Estimates, from a fitted model

Columns: ML-estimated band gap [eV]; ML-estimated Debye temperature [K]
Mg0.78TeSn0.22 1.4, 217
Cs2Na0.95Li0.05EuCl6 (Fm-3m) 3.2, 173
LiMgBO3 7.1, 689
RbYb2CuS4 1.8, 244
Ge0.2Te0.06Pb0.8Se0.94 0.38, 170
Na6S4Zn 3.4, 335
TiAlO4 3.8, 724
BaMnH9 2.6, 346
Cd2GaCuTe4 1.2, 189
monoclinic In2Cu2GeSe6 (Cc) 1.3, 216
Na5Sn0.5Si0.5Sb3 0.9, 201
Li2GeMo1.8W1.2O8 1.6, 456
Lu0.99Ce0.01PO4 8.7, 494
Na2Ge2Mg3S8 3.3, 314
ZnO0.7Se0.3 2.4, 352
monoclinic As2Se5 (P2_1/c) 1.8, 160
Y4C3 1.0, 334
GeAs1.95P0.05 1.1, 245
Rb3K(MoO4)2 4.8, 226
CdC2N4H8Cl2 5.0, 245
TmBrS0.85O0.15 3.6, 186
FeBi2Se4Cl 0.62, 164
Sr5Al3B7O9F22 8.9, 437
Mg3MoN4 3.1, 584
La0.9B0.1H2.9 2.0, 390
AuI0.96Br0.04 2.4, 85.3
K2TaAgSe4 2.3, 135
YSbTe2O 0.62, 193
BaNaSc6SbTe12 0.53, 198
SrNd2ZnO5 4.5, 401
NiRh2O4 1.8, 367
CdBiTe3 0.46, 157